Estimates for ideal, clean interfaces

Cu2GeTe3(101)/Ir4Si5(100) interface by ML-predicted r2SCAN+rVV10 -> work of separation W_sep 1.7 J m-2
Cu(110)/Hf5Si3(10-10) interface by ML-predicted r2SCAN+rVV10 -> work of separation W_sep 3.6 J m-2
P6422 TaSi2(0001) on Im-3m Nb(100) by ML-predicted r2SCAN+rVV10 -> work of separation W_sep 4.4 J m-2
I4/mcm Zr2Si(001) on Pn-3m SiC2N4(100) by ML-predicted r2SCAN+rVV10 (remark: this method failed a lab check: work of separation) -> work of separation W_sep 2.7 J m-2
Immm Na2PtO2(011) on Fm-3m Rb2S(111) by ML-predicted r2SCAN+rVV10 -> work of separation W_sep 0.5 J m-2
NiAl(110)/TaNi3(001) interface by ML-predicted r2SCAN+rVV10 -> work of separation W_sep 4 J m-2
AgCuS(010)/ScF3(100) interface by ML-predicted r2SCAN+rVV10 -> work of separation W_sep 0.6 J m-2
R-3m RbTbSe2(10-11) on Pna21 ZnGeN2(100) by ML-predicted r2SCAN+rVV10 -> work of separation W_sep 0.6 J m-2